According to ML-r²SCAN+rVV10, monoclinic Ba2In2N2P (C2/m, #12) has a predicted bandgap of 0.00 eV.
At the ML-r2SCAN level, rhombohedral I2O7PbZn (R3c, #161) shows a hole effective mass mh* of 3.9 m₀.
At the ML-r²SCAN+rVV10 level, the (110) surface of VCoGa2 (Fm-3m) shows an electron work function of 4.68 eV.
According to an ML model of a dielectric-dependent hybrid + SOC, the K0.5Ag0.5TaO3/CaTiO3 heterojunction, pseudomorphic on SrSnO3(001) (remark: this method failed a lab check) has a barrier height for electrons going from K0.5Ag0.5TaO3 to CaTiO3 of 0.00 eV.
According to ML-r2SCAN, a neutral Cu vacancy in MnCuF4 (Cmc21) (Cu-rich) has an energy of formation of 1.58 eV.
According to ML-PBEsol, tetragonal Co4Ge9LaNi7 (I-42m, #121) has a predicted bandgap of 0.00 eV.
At the ML-r2SCAN level, a film of Ti4P3 on Si (111), with segregated H shows an interfacial energy σ of 1.02 J m-2.
According to ML-r²SCAN+rVV10, amorphous Si4Te68S28 (remark: a learned potential made the glass) has a Young's modulus of 17.9 GPa.
At the ML-r²SCAN+rVV10 level, Mg2InAsTe2 (P63mc) shows a hole effective mass mh* of 0.82 m₀.
At the ML-r²SCAN with HSE06 band edges level, a film of LaOs2 on Si (110), with segregated Zr (remark: this method failed a lab check) shows an n-type SBH of 0.39 eV.
According to ML-r2SCAN, cubic HfZr7(411) surface (Im-3m, #229) has a surface energy γ of 1.75 J m-2.
According to ML-r²SCAN with HSE06's shift, amorphous Al64Fe22Hf14 oxide (remark: a learned potential made the glass; this method failed a lab check) has a predicted optical band gap Eg from the Tauc plot of 4.39 eV.
At the ML-HSE06, on the structure from r²SCAN level, triclinic CuO8P2Ra2 (P-1, #2) shows an optical permittivity ε_opt of 2.76.
At the ML-r2SCAN level, monoclinic lithium tetrachlorogallate (LiGaCl4) (P2_1/c, #14) shows a lattice contribution to the thermal conductivity at 300 K (directional average, single isotope per element, r2SCAN + BTE) of 0.53 W/m-K.
According to ML-HSE06 + SOC, the ZnTe/Al0.375Ga0.625As0.0625Sb0.9375 heterojunction, pseudomorphic on GaP(001) (remark: this method failed a lab check) has a barrier height for holes going from ZnTe to Al0.375Ga0.625As0.0625Sb0.9375 of -0.61 eV.
At the ML-r2SCAN level, monoclinic C2Hf4O (C2/m, #12) shows a formation energy per atom of -1.42 eV atom⁻¹.
At the ML-r2SCAN level, manganese in gold at 600 K shows a free energy change per solute atom on segregation from the bulk to grain boundaries of -0.05 eV.
According to ML-r²SCAN+rVV10 with HSE06 band edges, the Ir (001)/AlF3 (11−20) interface has an n-type SBH of 2.74 eV.
At the ML-PBEsol level, tetragonal Ca4CrLa (I4/m, #87) shows a predicted bandgap of 0.00 eV.
At the ML-r2SCAN level, monoclinic Au3C3Nb4Ta2(001) surface (C2/c, #15) shows a surface energy γ of 1.26 J m-2.
At the ML-r²SCAN+rVV10 level, CsAu2Sb2 (C2/m) shows a predicted bandgap of 0.00 eV.
According to ML-r²SCAN+rVV10, the (01-12) surface of GaGePo (R-3m) has an electron work function of 4.51 eV.
According to ML-HSE06, triclinic Ag8As8Ba7BeO32 (P1, #1) has a predicted bandgap of 3.18 eV.
At the ML-r2SCAN level, orthorhombic Mg4MnNi2O8(001) surface (Pmmn, #59) shows a surface energy γ of 1.05 J m-2.
At the ML-r2SCAN level, a-SiTaYOx (Si:Ta:Y = 42:30:28) (remark: a learned potential made the glass) shows an energy of formation of -3.17 eV atom⁻¹.
At the ML-r²SCAN+rVV10 with HSE06 band edges level, a ThSe2 (101)/Gd2O3 (110) stack (remark: 4f levels left out) shows a barrier height for holes going from ThSe2 to Gd2O3 of 2.00 eV.
According to ML-r²SCAN+rVV10 with HSE06 band edges, a Se antisite on the Cs site (SeCs) in orthorhombic CsDySb2Se5 (Pnma, #62) (in the growth limit that most favours this defect) (remark: further charges may be stable) has a formation energy with the Fermi level at midgap of 1.01 eV.
According to ML-HSE06 + SOC, the AlAs0.4375Sb0.5625/GaAs0.5625Sb0.4375 heterojunction, pseudomorphic on In0.625Ga0.375As(001) (remark: this method failed a lab check) has a barrier height for holes going from AlAs0.4375Sb0.5625 to GaAs0.5625Sb0.4375 of -0.40 eV.
According to ML-r2SCAN, the (0001) surface of DyCdPO (R-3m) (from the bulk band edges) (remark: 4f levels left out) has an ionization potential (IP) of 3.83 eV.
At the ML-r²SCAN, quasi-harmonic to first order level, rhombohedral Cu3IrMg2 (R-3m, #166) shows a r²SCAN orientation-averaged coefficient of linear thermal expansion at 300 K of 12.0 ppm/K.
At the ML-r2SCAN level, tetragonal Pd2RuZr (P4/mmm, #123) shows a G of 94 GPa.
According to ML-r²SCAN+rVV10, bilayer ThCl2 (remark: this method failed a lab check) has a work of adhesion (Wad) of 0.230 J m-2.